Properties predicted by machine learning for real and hypothetical materials (not simulated directly)

With ML-HSE06 hybrid DFT, we obtain for cubic CdCr3(BO3)4 (space group Fm-3m) an estimated bandgap energy of 0.00 eV.
With ML-HSE06 hybrid DFT, we obtain for rhombohedral K2Ba2O3 (space group R-3m) an electronic contribution to the dielectric constant of 3.26.
With ML-DD-RSH-CAM, we obtain for H at an interstitial site (H_i) in trigonal molybdenum sulfide selenide (space group P-3m1) (remark: further charges may be stable) an E(-/0) - E_VBM of 1.18 eV.
Calculations on glassy (HfO2)0.49(TiO2)0.31(ZrO2)0.2 with ML-r2SCAN+rVV10 (remark: a learned potential made the glass) yield a mass density ρ_m of 7.07 g/cm^3.
Calculations on glassy (TiO2)0.65(SnO2)0.27(HfO2)0.08 with ML-r2SCAN with HSE06's shift (remark: a learned potential made the glass; this method failed a lab check) yield an estimated E_g (Tauc) of 3.94 eV.
With ML-HSE06 hybrid DFT, we obtain for monoclinic Pt2As2Se5 (space group C2/m) an estimated bandgap energy of 0.12 eV.
With ML-r2SCAN meta-GGA, we obtain for the (010) face of orthorhombic Gd2Pt (space group Pnma) a surface energy of 1.02 J/m².
Calculations on rhombohedral Sr2ZnO2Se (space group R3m) with ML-HSE06 hybrid DFT yield an electronic contribution to the dielectric constant of 4.09.
Calculations on rhombohedral Sc4Hf3O12 (space group R3) with ML-HSE06 hybrid DFT yield an electronic contribution to the dielectric constant of 4.18.
With ML-HSE06 hybrid DFT, we obtain for monoclinic Sc8O7 (space group P2/c) an estimated bandgap energy of 0.00 eV.
Calculations on a dilute Ag impurity in cubic molybdenum (space group Im-3m) with ML-r2SCAN meta-GGA yield a solution energy relative to the elemental solute of 1.98 eV.
With ML-r2SCAN+rVV10 with HSE06 band edges, we obtain for P63mc GaN(10-10) on Pnma La2TiO5(001) a valence band offset ΔE_v (positive if lower in the substrate) of 1.38 eV.
Calculations on rhombohedral La3Ir7Ge2 (space group R-3m) with ML-r2SCAN meta-GGA yield an estimated bandgap energy of 0.00 eV.
Calculations on GaN with an a-La0.7Sm0.3O1.5 overlayer with ML-r2SCAN with hybrid band edges (remark: a learned potential made the glass; this method failed a lab check; 4f levels left out) yield a conduction band offset ΔE_c (positive if lower in the semiconductor) of 1.57 eV.
With ML-r2SCAN+rVV10 with HSE06 band edges, we obtain for NdCd(111) on AlN(11-20) (remark: this method failed a lab check; 4f levels left out) an n-SBH of 2.62 eV.
Calculations on triclinic Sr2Te2S5 (space group P-1) with ML-HSE06 hybrid DFT yield an electronic contribution to the dielectric constant of 7.61.